{"compound": "Ba2Y2VPO11", "space_group": "I-4m2", "method": "ML-DD-r2SCANH", "estimated band gap [eV]": 5.9}
{"compound": "rhombohedral Rb₂YTe₃O₁₂", "space_group": "R3̄m", "method": "ML-HSE06", "estimated band gap [eV]": 0.0}
{"compound": "triclinic LiZn₃InS₅", "space_group": "P1", "method": "ML-HSE06", "estimated band gap [eV]": 3.2}
{"compound": "Ca2MnIrO6", "space_group": "P21/c", "method": "ML-HSE06", "estimated band gap [eV]": 0.8}
{"compound": "monoclinic In₆As₂Se₃S₉", "space_group": "Pm", "method": "ML-HSE06", "estimated band gap [eV]": 1.5}
{"compound": "tetragonal Tl₂MgSnSe₄", "space_group": "I4̄2m", "method": "ML-HSE06", "estimated band gap [eV]": 1.2}
{"compound": "cubic Ra₄Al₆O₁₂Te", "space_group": "I4̄3m", "method": "ML-HSE06", "estimated band gap [eV]": 3.6}
{"compound": "tetragonal LiIn₃Ga₂As₄Te₂", "space_group": "P4̄m2", "method": "ML-HSE06", "estimated band gap [eV]": 0.9}
{"compound": "Ni2Ir5Ru", "space_group": "Pbam", "method": "ML-HSE06", "estimated band gap [eV]": 0.0}
{"compound": "monoclinic AgCoGaF₆", "space_group": "C2", "method": "ML-HSE06", "estimated band gap [eV]": 3.8}
{"compound": "monoclinic K₆Li₂Tc₄Sn₃Se₆O₃₃", "space_group": "C2/c", "method": "ML-HSE06", "estimated band gap [eV]": 3.1}
{"compound": "monoclinic BaGd₂P₂Se", "space_group": "C2/c", "method": "ML-GW (G₀W₀@r2SCAN)", "estimated band gap [eV]": 1.0}
{"compound": "monoclinic K₄ZnAuP₂", "space_group": "C2/m", "method": "ML-HSE06", "estimated band gap [eV]": 1.1}
{"compound": "tetragonal Na₂LaYF₈", "space_group": "I4̄m2", "method": "ML-HSE06", "estimated band gap [eV]": 9.3}
{"compound": "orthorhombic ZnZrWO₆", "space_group": "Pbcn", "method": "ML-HSE06", "estimated band gap [eV]": 4.5}
{"compound": "Rb2PuSe14S", "space_group": "C2/m", "method": "ML-HSE06", "estimated band gap [eV]": 1.2}
{"compound": "tetragonal Sr₂NiSi₂O₇", "space_group": "P4̄2₁m", "method": "ML-HSE06", "estimated band gap [eV]": 4.9}
{"compound": "RbKBi2O4", "space_group": "C2", "method": "ML-HSE06", "estimated band gap [eV]": 3.0}
{"compound": "orthorhombic K₁₁Re₃Br₄O₁₄", "space_group": "Cmcm", "method": "ML-G0W0 with spin-orbit coupling", "estimated band gap [eV]": 5.2}
{"compound": "orthorhombic PuSiPO", "space_group": "Pmc2₁", "method": "ML-HSE06", "estimated band gap [eV]": 0.1}
{"compound": "CdBiON", "space_group": "Pca21", "method": "ML-HSE06", "estimated band gap [eV]": 1.6}
{"compound": "triclinic C₁₀H₁₆O₁₀Zn", "space_group": "P1̄", "method": "ML-HSE06", "estimated band gap [eV]": 4.2}
{"compound": "monoclinic ZrHfSe₃", "space_group": "C2/m", "method": "ML-HSE06", "estimated band gap [eV]": 0.0}
{"compound": "monoclinic CsKCdCl₄", "space_group": "P2₁/m", "method": "ML-HSE06", "estimated band gap [eV]": 5.2}